ML-r2SCAN meta-GGA predicts that V₇Lu₃LiO₂₀ in No. 11 has a maximum local moment m_max of 0.68 Bohr magnetons.
ML-r2SCAN+U predicts that Ni₂SiAs₄O₁₄ in No. 15 has a maximum local moment m_max of 1.72 Bohr magnetons.